According to ML-r2SCAN meta-GGA, Au1 Bi1 S3 Sr1 (space group Pmmm) (absolute temperature 300 K) has a lattice thermal conductivity κ_pure of isotopically pure material of 1.4 W/(m K).
According to ML-r2SCAN meta-GGA, Be3P2 (space group Ia-3) has a Tr(κL)/3 of the isotopically pure material at 300 K (BTE, r2SCAN functional) of 19 W/(m K).
At the ML-r2SCAN+rVV10 level, Ga1 Rb1 S2 (space group Pna21) shows a Tr(κL)/3 of the isotopically pure material at 300 K (BTE, r2SCAN functional) of 0.8 W/(m K).
At the ML-r2SCAN+rVV10 level, Ag2 Cd1 Se1 Si1 Te3 (space group Cm) shows a Tr(κL)/3 of the isotopically pure material at 300 K (BTE, r2SCAN functional) of 0.6 W/(m K).
At the ML-r2SCAN meta-GGA level, ordered Mg0.8Zn0.2Se (space group R3m) shows a Tr(κL)/3 of the isotopically pure material at 300 K (BTE, r2SCAN functional) of 15 W/(m K).
At the ML-r2SCAN+U level, Ca2 Fe2 Ni12 O20 W1 (space group P-1) (absolute temperature 300 K) shows a lattice thermal conductivity κ_pure of isotopically pure material of 7 W/(m K).
According to ML-r2SCAN meta-GGA, Ce1 Li1 O5 P1 (space group Pnma) (absolute temperature 300 K) has a lattice thermal conductivity κ_pure of isotopically pure material of 2.7 W/(m K).
At the ML-r2SCAN meta-GGA level, Bi2O2BrCl (space group P4/nmm) (at 300 K) shows a lattice thermal conductivity κ_pure of isotopically pure material of 2.9 W/(m K).
According to ML-r2SCAN+U, AuVAs2S8 (space group P21/c) (at 300 K) has a lattice thermal conductivity κ_pure of isotopically pure material of 1.6 W/(m K).
According to ML-r2SCAN meta-GGA, double perovskite Ba2ZnReO6 (absolute temperature 300 K) has a lattice thermal conductivity κ_pure of isotopically pure material of 3 W/(m K).
According to ML-r2SCAN+rVV10, K4Sn3Pd2Pt3S12 (space group P-1) (at 300 K) has a lattice thermal conductivity κ_pure of isotopically pure material of 1.1 W/(m K).
According to ML-r2SCAN meta-GGA, As32 Mg7 Si16 Sr1 Zn8 (space group I-4) has a Tr(κL)/3 of the isotopically pure material at 300 K (BTE, r2SCAN functional) of 6 W/(m K).
According to ML-r2SCAN+rVV10, AcScTe3 (space group R3m) has a Tr(κL)/3 of the isotopically pure material at 300 K (BTE, r2SCAN functional) of 1.8 W/(m K).
At the ML-r2SCAN meta-GGA level, C16H20N2OS (space group P-1) shows a Tr(κL)/3 of the isotopically pure material at 300 K (BTE, r2SCAN functional) of 1.4 W/(m K).
At the ML-r2SCAN meta-GGA level, Li9Ca6SiO17 (space group P-62c) shows a Tr(κL)/3 of the isotopically pure material at 300 K (BTE, r2SCAN functional) of 2.8 W/(m K).
At the ML-r2SCAN+rVV10 level, HfW2O8 (space group C2/m) (at 300 K) shows a lattice thermal conductivity κ_pure of isotopically pure material of 3 W/(m K).
According to ML-r2SCAN meta-GGA, B1 La1 O3 (space group Pnma) (absolute temperature 300 K) has a lattice thermal conductivity κ_pure of isotopically pure material of 4 W/(m K).
According to ML-r2SCAN meta-GGA, Li2 O4 Sr1 Ti1 (space group P3121) (absolute temperature 300 K) has a lattice thermal conductivity κ_pure of isotopically pure material of 3.1 W/(m K).
At the ML-r2SCAN meta-GGA level, KNaSeO3·3H2O (space group P31c) (absolute temperature 300 K) shows a lattice thermal conductivity κ_pure of isotopically pure material of 1.2 W/(m K).
At the ML-r2SCAN meta-GGA level, LiHf2N3 (space group P-1) (at 300 K) shows a lattice thermal conductivity κ_pure of isotopically pure material of 7 W/(m K).
At the ML-r2SCAN meta-GGA level, As4 Bi3 Mg4 Rb1 Te6 (space group P4/mmm) (absolute temperature 300 K) shows a lattice thermal conductivity κ_pure of isotopically pure material of 0.9 W/(m K).
At the ML-r2SCAN meta-GGA level, gamma-NaAlO2 shows a Tr(κL)/3 of the isotopically pure material at 300 K (BTE, r2SCAN functional) of 5 W/(m K).
According to ML-r2SCAN meta-GGA, Ge3 Mg1 O35 Sn7 Sr14 (space group P-4) (absolute temperature 300 K) has a lattice thermal conductivity κ_pure of isotopically pure material of 1.6 W/(m K).
At the ML-r2SCAN+rVV10 level, HgP2 (space group P43212) (at 300 K) shows a lattice thermal conductivity κ_pure of isotopically pure material of 2.2 W/(m K).
According to ML-r2SCAN+U, As1 Fe1 O4 (space group Pnma) (absolute temperature 300 K) has a lattice thermal conductivity κ_pure of isotopically pure material of 7 W/(m K).
At the ML-r2SCAN+rVV10 level, ordered Sn0.125Ge0.875S (space group P-1) (absolute temperature 300 K) shows a lattice thermal conductivity κ_pure of isotopically pure material of 3 W/(m K).
At the ML-r2SCAN+rVV10 level, MgAl2Sb2Se (space group Pmn21) (temperature: 300) shows a Tr(κL)/3 of the isotopically pure material at 300 K (BTE, r2SCAN functional) of 16 W/(m K).
At the ML-r2SCAN meta-GGA level, Si35C37 (space group P-4m2) (at 300 K) shows a lattice thermal conductivity κ_pure of isotopically pure material of 307 W/(m K).
At the ML-r2SCAN meta-GGA level, Ba6Ni2HgO9 (space group C2/m) (temperature: 300) shows a Tr(κL)/3 of the isotopically pure material at 300 K (BTE, r2SCAN functional) of 1.6 W/(m K).
At the ML-r2SCAN meta-GGA level, Be1 Cd2 S3 Se3 Zn3 (space group P-1) shows a Tr(κL)/3 of the isotopically pure material at 300 K (BTE, r2SCAN functional) of 6 W/(m K).
At the ML-r2SCAN meta-GGA level, ordered Sr1.5Ca0.5PuN3 (space group I-4) (absolute temperature 300 K) shows a lattice thermal conductivity κ_pure of isotopically pure material of 4 W/(m K).
At the ML-r2SCAN meta-GGA level, Cd1 O4 Sn1 Zn2 (space group R32) (temperature: 300) shows a Tr(κL)/3 of the isotopically pure material at 300 K (BTE, r2SCAN functional) of 2.3 W/(m K).